ZnS(001) with an YSi overlayer; ML-DFT-r2SCAN; interface energy: -1.17 J m-2
InGaAs2(001) with a VPd3 overlayer; ML-DFT-r2SCAN; interface energy: 0.30 J m-2
6H-SiC(0001) with a WIr3 overlayer; ML-DFT-r2SCAN; interface energy: 0.96 J m-2
AlAs(001) with a PdSn overlayer; ML-DFT-r2SCAN; interface energy: 0.91 J m-2
ZnO(0001) with an YAg overlayer; ML-DFT-r2SCAN; interface energy: -5.09 J m-2
BAs(001) with an ErAs overlayer; ML-DFT-r2SCAN; interface energy: 1.12 J m-2
β-Ga2O3(100) with a FeAl overlayer; ML-DFT-r2SCAN; interface energy: -2.15 J m-2
AlAs(001) with a CaMg2 overlayer; ML-DFT-r2SCAN; interface energy: -0.66 J m-2
VP on β-Ga2O3(-201); ML-DFT-r2SCAN; interface energy: 0.51 J m-2
6H-SiC(0001) with a ReB2 overlayer; ML-DFT-r2SCAN; interface energy: 2.67 J m-2
ZnO(0001) with a Co overlayer; ML-DFT-r2SCAN; interface energy: 2.49 J m-2
Ge(111) with a PdCu3 overlayer; ML-DFT-r2SCAN; interface energy: 0.39 J m-2